These calculated values have been blurred a little, so none is exact

| compound | symmetry | system | theory | remark | result |
|---|---|---|---|---|---|
| theta-Al2O3 | - | Ga_Al-N_O pair | approximate HSE06 | - | ε(0/-1) above the valence band maximum 2.04 eV |
| rock-salt MgO | - | Na at a Mg site beside B replacing a Mg atom | approximate HSE06 | - | -1/-2 level relative to the VBM 6.04 eV |
| 4H-SiC | - | nearest-neighbor pair of Ti at a Si site and an O_C substitution | approximate HSE06 | - | E(+2/+1) − E_VBM 1.11 eV |
| silicon | - | Pd on Si's site | approximate HSE06 | - | +2/+1 charge-state transition energy above the VBM 0.27 eV |
| polar orthorhombic HfO2 | - | nearest-neighbour configuration of the N_O substitutional defect and Ta substituting for Hf | approximate HSE06 | some electrons of N_O–Ta_Hf(-6) may be the host's own; N_O–Ta_Hf(-6) may not be converged; some electrons of N_O–Ta_Hf(-8) may be the host's own; N_O–Ta_Hf(-8) may not be converged | E(-6/-8) − E_VBM 5.74 eV |
| alpha-quartz SiO2 | - | N substituting for O next to S replacing an O atom | approximate HSE06 | - | position of the +1/0 level above the VBM 3.17 eV |
| wurtzite GaN | P63mc | fluorine in place of one nitrogen atom paired with a gallium vacancy | approximate HSE06 | - | ε(+2/+1) above the valence band maximum 0.6 eV |
| rutile SnO2 | - | N replacing an O atom | approximate HSE06 | N_O(+4) may not be converged; the host may rearrange around N_O(+4) | thermodynamic charge transition level (+4/0) from the valence band 1.12 eV |
| sinoite (Si2N2O) | - | substitutional B on the Si site immediately neighbouring the V_N defect | approximate HSE06 | B_Si–v_N can rearrange into a lower defect | ε(0/-2) − E_V 5.33 eV |